Calculated results with some random noise added

{"formula": "α-Al2O3", "case": "nearest-neighbor pair of Ga substituting for Al and C at an Al site", "xc": "approximate HSE06", "thermodynamic charge transition level (+3/+2) from the valence band [eV]": -0.14}
{"formula": "diamond", "case": "1NN complex of Mg occupying one C site with the Sn_C substitutional defect", "xc": "approximate HSE06", "transition level above valence band (0/-1) [eV]": 5.25}
{"formula": "h-BN", "case": "V_B defect with O at a site normally held by N as its nearest neighbour", "xc": "approximate HSE06", "ε(-1/-2) above the valence band maximum [eV]": 3.82}
{"formula": "monoclinic HfO2", "sg": "P21/c", "case": "O vacancy beside a Ca atom occupying a Hf site", "xc": "approximate HSE06", "remark": "at or just beyond a band edge in HSE06", "transition level above valence band (-2/-3) [eV]": 6.09}
{"formula": "HfZrO4", "sg": "Pc", "case": "complex of C in place of one O atom and a C atom occupying an O site, an ordered alloy", "xc": "approximate HSE06", "remark": "a level of C_O–C_O may be missing", "E(-2/-4) − E_VBM [eV]": 5.12}
{"formula": "wurtzite GaN", "case": "In occupying one Ga site and one Cd atom in place of a host Ga atom on neighbouring sites", "xc": "approximate HSE06", "energy of the +1/0 transition above the valence band top [eV]": 0.01}
{"formula": "InGaZnO4", "sg": "P2/m", "case": "Al_Zn substitution next to a F_i interstitial, an ordered alloy", "xc": "approximate HSE06", "remark": "the host may rearrange around Al_Zn–F_i(+1)", "transition level above valence band (+1/0) [eV]": 0.43}
{"formula": "monoclinic ZrO2", "case": "Ga at a Zr site", "xc": "approximate HSE06", "remark": "the host may rearrange around Ga_Zr(+1); the host may rearrange around Ga_Zr(+2)", "location of ε(+2/+1) above the valence band edge [eV]": 0.13}